Machine-learning estimates for materials that may not exist (not calculations)

compound  space group  case  functional  remark  result
Rh(001) on MgTiO3(0001) (ilmenite structure)  -  -  ML-r2SCAN+rVV10 with HSE06 band edges  -  electron barrier 1.98 eV
Ti<sub>6</sub>V<sub>3</sub>SnN<sub>6</sub> (titanium vanadium tin nitride)  P2  -  ML-DFT (r2SCAN)  -  formation energy -1.48 eV/atom
a-SiBON (31.9 at.% Si, 6.5 at.% B, 37.6 at.% O and 24 at.% N)  -  -  ML-r2SCAN+rVV10  a learned potential made the glass  Young's modulus 119 GPa
amorphous Al<sub>2</sub>O<sub>3</sub>/Bi<sub>3</sub>Ru interface  -  -  ML-DFT (r2SCAN)  a learned potential made the glass; this method failed a lab check  effective work function 4.23 eV
Si(111) covered by Zr<sub>2</sub>Ag, with Sb segregation  -  -  ML-r2SCAN with HSE06 band edges  this method failed a lab check  electron barrier 0.27 eV
ZrTa<sub>3</sub>Co<sub>2</sub> intermetallic  Fmm2  -  ML-DFT (r2SCAN)  -  formation energy -0.12 eV/atom
MgTi2N3  Pnma  -  ML-DFT (r2SCAN)  -  shear modulus 198 GPa
a-W-Te-Sn (32 at.% Te and 26 at.% Sn, balance W)  -  -  ML-r2SCAN with HSE06's shift  a learned potential made the glass; this method failed a lab check  estimated Tauc gap 1.41 eV
YRhSi2  Immm  -  ML-DFT (r2SCAN)  -  plasma frequency 3.32 eV
Ba1 Cu2 Ge1 Se4  P3<sub>1</sub>21  Se-site N  ML-r2SCAN+rVV10 with HSE06 band edges  further charges may be stable  transition level above valence band (0/-1) 0.32 eV
VSiSe3  R-3  -  ML-r2SCAN+rVV10  -  formation energy -0.73 eV/atom
RbC2N7O6  P-1  -  ML-hybrid DFT (HSE06)  -  estimated band gap 3.82 eV